Rough figures, taken from calculations and perturbed at random.

The approximate r2SCAN with HSE06 band edges data give the n-type SBH for Ga$_2$AsSb(110) contacted by CuGa$_2$ (remark: this method failed its lab check) as about 0.00 eV.
According to approximate hybrid DFT (HSE06), the metastable trap level E$_t$ − E$_v$ (-2/-3) for F on O's site next to Ti on Hf's site in HfSiO4 (I41/amd) equals 6.24 eV.
The approximate r2SCAN (VASP, relaxed) functional places the electron barrier height shift for Ga substituting for Si in atomic plane 3 of the interface between amorphous Ti$_{0.33}$(Si,Ge)0.67 and Si$_{0.5}$Ge$_{0.5}$ (site 2, coordinated by 1 Ge and 3 Si, sample 4) at 0.58 eV.
Our approximate hybrid DFT (HSE06) estimate of the ΔE$_{seg}$ (In$_{0.25}$Ga$_{0.75}$As bulk → interface) for Bi incorporated on the As sublattice at the In$_{0.25}$Ga$_{0.75}$As-on-GaAs(001) interface (1.56×10¹⁴ atoms/cm²) is 0.0 eV.
Within the approximate DFT (r2SCAN) approximation, the trap level E$_t$ − E$_v$ (-1/-2) for the complex formed by interstitial C and a substitutional Ge impurity at the Si site in 4H-silicon carbide takes the value 2.6 eV.
Approximate DFT (r2SCAN) predicts the energy barrier for migration within the (0 0 1) plane for Zn$_{\mathrm{i}}$ diffusion in wurtzite beryllium oxide (q = +2) to be 0.72 eV.
Within approximate DFT (r2SCAN), the ΔE$_{seg}$ (GaN bulk → interface) for C incorporated on the N sublattice at the In$_{0.25}$Ga$_{0.75}$N-on-GaN(0001) interface (2.85×10¹⁴ atoms/cm²) comes to about -0.13 eV.
The predicted binding energy of the complex (neutral pair from neutral constituents, positive if bound) for the complex formed by a substitutional N impurity at the O site and a substitutional N impurity at the O site in anatase titanium dioxide (#141) (remark: a level of N_O–N_O may be missing), using approximate hybrid DFT (HSE06), is 1.5 eV.
